Estimates, from a fitted model

For each compound: ML-estimated band-gap energy [electron volts]; ML-estimated dielectric constant; ML-estimated melting temperature [K]; ML-estimated shear modulus [gigapascals]
Ba0.15Ca2.85PbO: 0.58 29 1752 41.8
Zn5Fe4Ni3Ge3O20: 2.26 13 1559 68
Ga4Bi1.95Sb0.05O9 (Pbam, #55): 2.78 15 1488 54
Ba0.01Sr1.99PbO4: 1.78 21 1789 49.9
NiGeB6: 1.51 14 1580 117
Ba0.95Cd0.05Se: 3.37 12 1879 22.1
Te3O7: 3.09 16 965 32.2
KNdO4Ti: 3.94 29 1832 59
Ga1.9Cu0.1S2.95: 2.63 10 1365 25.2
Nb4O11Sr: 3.47 54 1753 43.5
Ag0.4K1.6SO4: 4.29 6.9 937 13.4
Sr1.98Ba0.02NiWO6: 3.20 17 2208 68
CeTeBr (P4/nmm, #129): 1.82 14 1546 22.1
AgFe5Se8: 0.23 15 1075 20.9
Ba0.05O4SSr0.95 (P21/c, #14): 7.98 12 1209 26.6
LiTl2InSe3: 1.62 30 815 10.6
SrLu2CoO5: 2.40 19 2197 73
Ba2Yb0.6Lu0.4ReO6: 1.00 21 2154 63
TiFe1.96Tm0.04O5: 2.01 25 1739 74
Ba0.05Mg0.95Se (Fm-3m): 4.27 16 1752 38.4
NaAlHP2BO9: 7.78 6.1 1109 51
Na5Te2H9O13: 4.26 7.4 724 20.7
SrLi2SiS4: 4.34 10 1449 25.0
Ge0.1Pb0.96Se0.9O0.04: 0.32 230 1122 23.4